# Output of a DFT surrogate for possibly hypothetical materials

At the ML-r²SCAN+rVV10 level, monoclinic Lu2SiO5(10-1) covered by monoclinic Ni3Sn4(100) (remark: this method failed a lab check) shows a work of separation per unit area of 1.15 J/m2.
According to ML-r2SCAN, tetragonal Pb2Rh3Sc2 (space group P4/mmm, no. 123) has an estimated band gap of 0.00 eV.
At the ML-r2SCAN level, YIr6Sc6 (space group Immm) shows an intraband plasma frequency of 3.28 eV.
According to an ML model of a dielectric-dependent hybrid + spin-orbit coupling, the YScO3/LaAlxSc1−xO3 (x = 0.25) heterojunction grown on SrTiO3(001) (remark: this method failed a lab check) has a hole barrier from YScO3 into LaAl0.25Sc0.75O3 of -0.06 eV.
At the ML-r²SCAN+rVV10 level, a film of Cr(110) on MoSi-terminated Mo3Si(001) (remark: this method failed a lab check) shows an interface separation energy of 4.14 J/m2.
According to ML-r²SCAN with HSE06 band edges, Nb5Si3 on top of Ge(110) (remark: this method failed a lab check) has an n-type barrier height of 0.51 eV.
At the ML-r²SCAN+rVV10 with HSE06 band edges level, a trigonal ZrTe2(0001) contact to rhombohedral InGaZnO4(11-20) (remark: this method failed a lab check) shows an n-type barrier height of 1.32 eV.
At the ML-r²SCAN+rVV10 level, F-43m TbNiSb(110) on F-43m SiGe(110) (remark: this method failed a lab check) shows a work of separation per unit area of 2.06 J/m2.
At the ML-PBEsol level, the (211) surface of CuMg6ZnO8 (space group P4/mmm) shows a specific surface energy of 1.39 J/m2.
At the ML-r2SCAN level, triclinic Mg3NaO16SiTi7 (space group P1, no. 1) shows an E_form of -3.04 eV atom⁻¹.
According to ML-r2SCAN, amorphous SiO2/HfO2 with an oxide layer of 75% Sn and 25% Sr (remark: a learned potential made the glass; this method failed a lab check; the HfO2 is largely crystalline) has a shift in threshold voltage of -0.348 V.
At the ML-r2SCAN level, a (110)-oriented surface of cubic Ge3NTa (space group Pm-3m, no. 221) shows a work function of 4.37 eV.
At the ML-r²SCAN with HSE06 band edges level, the v_Ag defect in tetragonal AgGaO4Si (space group I-4, no. 82) (remark: further charges may be stable) shows an acceptor ionization energy (0/-) of 1.46 eV.
According to ML-DD-RSH-CAM with spin-orbit coupling, monoclinic AgAlPoS (space group Cc, no. 9) has an estimated band gap of 1.59 eV.
At the ML-B3LYP level, triclinic O24Sn3Ta6W2 (space group P1, no. 1) shows an estimated band gap of 2.84 eV.
At the ML-r2SCAN level, a (112)-oriented surface of tetragonal Au7BeMg21Rh14Ta (space group P4/mmm, no. 123) shows a r²SCAN adsorption energy of O of -2.00 eV.
At the ML-r²SCAN+rVV10 level, a (010)-oriented surface of orthorhombic Cs3NbTe4 (space group Pnma, no. 62) shows an ionization potential of 3.98 eV.
At the ML-r²SCAN+rVV10 level, amorphous Ta30Ga70 (remark: a learned potential made the glass) shows a formation energy per atom of -0.05 eV atom⁻¹.
At the ML-DD-RSH-CAM level, the Zn_Sc defect in hexagonal Al3C3Sc (space group P63/mmc, no. 194) (remark: further charges may be stable) shows an acceptor ionization energy (0/-) of 0.00 eV.
According to ML-r2SCAN, YSi4As3O14 (space group Amm2) has an elastic shear modulus of 33.3 GPa.
According to ML-r2SCAN, rhombohedral Al17In3Sr6Ta2 (space group R-3c, no. 167) has an estimated band gap of 0.00 eV.
According to ML-r2SCAN, a (10-10)-oriented surface of hexagonal Cu5Fe5Ge2 (space group P-62m, no. 189) has a work function of 4.63 eV.
According to ML-r²SCAN+rVV10, monoclinic Bi2HfO4S (space group P21/c, no. 14) has an estimated band gap of 1.52 eV.
At the ML-HSE06 level, triclinic Ga2S3TeZn (space group P1, no. 1) shows an optical dielectric constant of 6.10.